Neural-network predictions for known or invented materials (not first-principles results):

[ML-DFT-r2SCAN] silicon strontium oxynitride glass (Sr/(Si+Sr) = 0.21, N/(N+O) = 0.23) (remark: a learned potential made the glass): estimated bandgap energy with band tails included = 3.5 eV
[ML-DFT-r2SCAN] silicon aluminum tantalum oxynitride glass (Al/(Si+Al+Ta) = 0.16, Ta/(Si+Al+Ta) = 0.15, N/(N+O) = 0.15) (remark: a learned potential made the glass): formation energy E_f = -2.6 eV per atom
[ML-DFT-r2SCAN] Y2NiAs2 [P6_3/mmc]: heat of formation = -1.4 eV per atom
[ML-r²SCAN with hybrid band edges] 4H-SiC with a La0.8Sm0.2O1.7 overlayer (remark: a learned potential made the glass; this method failed a lab check; 4f levels left out): conduction-band offset ΔE_c (La0.8Sm0.2O1.7 minus 4H-SiC) = 0.1 eV
[ML-r²SCAN+rVV10] GdGaAgSeS2 [P2_1/c]: estimated E_g = 1.4 eV
[ML-DD-r²SCANH with spin-orbit coupling] K2Na2Hf2SnO8 [P-1]: estimated E_g = 6.8 eV
[ML-DFT-r2SCAN] Bi3Co deposited on Al2O3, interfacial oxygen 4.5 nm⁻² (remark: a learned potential made the glass): unrelaxed work of separation = 1.6 J/m2
[ML-r²SCAN+D3] Te0.45As0.27Ga0.17Ge0.11 glass (remark: a learned potential made the glass): formation energy E_f = -0.1 eV per atom
[ML-DFT-r2SCAN] Mg3Si deposited on ZrO2, interfacial oxygen 4.5 nm⁻² (remark: a learned potential made the glass): unrelaxed work of separation = 3.6 J/m2
[ML-DFT-r2SCAN] silicon strontium titanium oxynitride glass (Sr/(Si+Sr+Ti) = 0.21, Ti/(Si+Sr+Ti) = 0.05, N/(N+O) = 0.3) (remark: a learned potential made the glass): estimated bandgap energy with band tails included = 2.5 eV
[ML-DFT-r2SCAN] a-SiO2/a-HfO2 interface with Ce–Gd oxide interlayer (cation ratio 50:50) (remark: a learned potential made the glass; this method failed a lab check; the HfO2 is largely crystalline): V_th shift = -0.47 V
[ML-DFT-r2SCAN] indium in molybdenum at 800 K: grain-boundary segregation free energy ΔG_seg = -0.9 eV
[ML-DFT-r2SCAN] Cd on AlGaSb2(001): interfacial energy = 0.4 J/m2
[ML-DFT-HSE06] Zn3O2Se [Cc], Zn-site vacancy (remark: further charges may be stable): acceptor ionization energy (0/-1) = 0.7 eV
[ML-r²SCANh] C6H8B2O4 [P-1]: total (electronic + ionic) dielectric constant = 3.7
[ML-r²SCANh] Be3InN3 [P6_3/mmc]: heat of formation = -0.7 eV per atom
[ML-DFT-r2SCAN] Sr4In3Ge [Amm2]: estimated E_g = 0.0 eV
[ML-r²SCAN+rVV10] tantalum oxytrifluoride [P4_2/mnm]: hole mass = 2.0 mₑ
[ML-DFT-r2SCAN] SiCN2 [Pmn2_1]: estimated E_g = 1.5 eV
[an ML model of a dielectric-dependent hybrid + spin-orbit coupling] PbZr0.25Ti0.75O3/NaSbO3 on LaAlO3(001) (remark: this method failed a lab check): electron barrier from PbZr0.25Ti0.75O3 into NaSbO3 = -0.6 eV
[ML-r²SCAN+rVV10] cubic CsF (100)/wurtz-stannite Cu2HgSiSe4 (010) stack (remark: this method failed a lab check): work of separation = 0.3 J/m2
[ML-HSE06 + spin-orbit coupling] Ga0.875Al0.125P–Si heterointerface on GaP(001) (remark: this method failed a lab check): electron barrier from Al0.125Ga0.875P into Si = -0.5 eV
[ML-r²SCAN+rVV10] RbLiCeBr6 [P-31c]: estimated E_g = 1.5 eV
[ML-r²SCAN+rVV10] scheelite-type LiYF4 (112) with a Re (0001) overlayer (remark: this method failed a lab check): work of separation = 0.6 J/m2